| crystal | method | remark | result |
|---|---|---|---|
| SiGe (Ge content 75%)/Si$_{0.875}$Ge$_{0.03125}$Sn$_{0.09375}$ heterojunction, coherently strained to (001)-oriented Si | ML-HSE06+SOC | this method failed a lab check | CBM of Si$_{0.875}$Ge$_{0.03125}$Sn$_{0.09375}$ relative to Si$_{0.25}$Ge$_{0.75}$ -0.30 eV |
| In$_{0.1875}$Al$_{0.6875}$Ga$_{0.125}$As$_{0.75}$Sb$_{0.25}$/MgSe heterojunction, coherently strained to (001)-oriented InP | ML-HSE06+SOC | this method failed a lab check | CBM of MgSe relative to In$_{0.1875}$Al$_{0.6875}$Ga$_{0.125}$As$_{0.75}$Sb$_{0.25}$ 0.00 eV |
| InGaSb (In content 50%)/In$_{0.125}$Ga$_{0.875}$As$_{0.125}$Sb$_{0.875}$ heterojunction, coherently strained to (001)-oriented InP | ML-HSE06+SOC | this method failed a lab check | CBM of In$_{0.125}$Ga$_{0.875}$As$_{0.125}$Sb$_{0.875}$ relative to In$_{0.5}$Ga$_{0.5}$Sb 0.08 eV |
| AlGaAs (Al content 43.75%)/AlGaP (Al content 37.5%) heterojunction, coherently strained to (001)-oriented Al$_{0.375}$Ga$_{0.625}$P | ML-HSE06+SOC | this method failed a lab check | CBM of Al$_{0.375}$Ga$_{0.625}$P relative to Al$_{0.4375}$Ga$_{0.5625}$As -0.06 eV |
| GaAsP (P content 25%)/Al$_{0.875}$Ga$_{0.125}$As$_{0.8125}$P$_{0.1875}$ heterojunction, coherently strained to (001)-oriented GaAs | ML-HSE06+SOC | this method failed a lab check | CBM of Al$_{0.875}$Ga$_{0.125}$As$_{0.8125}$P$_{0.1875}$ relative to GaAs$_{0.75}$P$_{0.25}$ -0.07 eV |
| In0.875Ga0.125As/AlAs0.75Sb0.25 on In0.375Ga0.625As(001) | ML-HSE06+SOC | this method failed a lab check | CBM of AlAs$_{0.75}$Sb$_{0.25}$ relative to In$_{0.875}$Ga$_{0.125}$As 0.88 eV |
| In0.625Ga0.375As0.6875P0.3125/GaAs0.4375Sb0.5625 on InP(001) | ML-HSE06+SOC | this method failed a lab check | CBM of GaAs$_{0.4375}$Sb$_{0.5625}$ relative to In$_{0.625}$Ga$_{0.375}$As$_{0.6875}$P$_{0.3125}$ 0.41 eV |
| In$_{0.5625}$Al$_{0.3125}$Ga$_{0.125}$P/AlGaAs (Al content 25%) heterojunction, coherently strained to (001)-oriented GaAs | ML-HSE06+SOC | this method failed a lab check | CBM of Al$_{0.25}$Ga$_{0.75}$As relative to In$_{0.5625}$Al$_{0.3125}$Ga$_{0.125}$P -0.10 eV |